Calculated results with some random noise added

[approximate HSE] monoclinic hafnium oxide (P2_1/c, no. 14), carbon-on-oxygen substitution: E(+/2-) - E_VBM = 2.8 eV
[approximate HSE] diamond cubic silicon (Fd-3m, no. 227), substitutional arsenic paired with oxygen in an interstitial position: pair binding energy (energy cost of separating the pair) for neutral pair from neutral constituents = 0.3 eV
[approximate HSE] 4H-silicon carbide, native carbon interstitial: E_CBM - E(+/0) = 1.48 eV
[approximate HSE] alpha-Al2O3 (R-3c), Ge on Al's site next to Mg on Al's site (remark: some electrons of Ge_Al–Mg_Al(-3) may be the host's own; some electrons of Ge_Al–Mg_Al(-4) may be the host's own): E(3-/4-) - E_VBM = 8.07 eV
[approximate HSE] beta-gallium oxide (C2/m, no. 12), carbon-on-oxygen substitution paired with lithium in an interstitial position: pair binding energy (energy cost of separating the pair) for neutral pair from neutral constituents = 0.38 eV